1. a-La2O3-ZrO2-Nb2O5-HfO2 (22.2 mol% ZrO2, 9.4 mol% Nb2O5 and 6.8 mol% HfO2, balance La2O3): ML-r²SCAN+rVV10 (remark: a learned potential made the glass) density 6.15 g/cm³